Ce4Hf2ZrBi2F6 (Pnma, No. 62) was studied in ML-r2SCAN, where its predicted band gap equals 0.00 eV.

Within ML-r²SCAN and r²SCAN+rVV10, NaB12N12(N3) (Amm2, No. 38) is found to have a static dielectric constant of 5.56.

Within ML-r2SCAN, Cr2O(SO4)2 (P41212) is found to have a static dielectric constant of 7.8.

Au(111) in contact with PdCoO2(01−12) (delafossite structure) was studied in ML-r²SCAN+rVV10 (remark: this method failed a lab check), where its ideal work of separation (W_sep) equals 1.44 J m⁻².

intermetallic HfPd4Pt4 (I4/mmm, No. 139) was studied in ML-r2SCAN, where its predicted band gap equals 0.00 eV.

Within ML-r²SCAN+rVV10, an IrO2(110) contact to h-BN monolayer is found to have an unrelaxed separation energy per unit area of 0.70 J m⁻².

Within ML-r²SCAN+rVV10, Zn2AlSbSe2 (Pc, No. 7) is found to have an elastic shear modulus of 29.2 GPa.

Within ML-revTPSS, cobalt indium gallium nitride (Co7In2GaN2) (Amm2, No. 38) is found to have a formation enthalpy of -0.10 eV per atom.

P63/mmc BN(0001) on P-1 Ca2V2O7(001) was studied in ML-r²SCAN+rVV10 with HSE06 band edges, where its valence band offset Ev(film) − Ev(substrate) equals 1.46 eV.

AgSn(SO4)2 (R-3) was studied in ML-r2SCAN, where its effective mass of electrons equals 2.65 mₑ.

amorphous Fe0.56Co0.14Nb0.1B0.2 alloy was studied in ML-r2SCAN (remark: a learned potential made the glass; the modulus is about 15% above a fully relaxed glass's), where its tensile modulus equals 173 GPa.

Within ML-r²SCAN+rVV10, potassium mercury lead chloride (K3Hg3Pb3Cl11) (P1, No. 1) is found to have a compression modulus of 17.4 GPa.